Properties predicted by machine learning (not first-principles results).

1. hexagonal Co19Pr5B6 (10-10) in P6/mmm: ML-PBEsol γ_surf 2.22 J/m²
2. GaNiWF8 in C2, (10-2) surface: ML-r2SCAN γ_surf 0.68 J/m²